Output of a DFT surrogate for possibly hypothetical materials:

With ML-r²SCAN, we obtain for the (001) surface of As6 Pd5 in Immm a work function of 4.91 eV.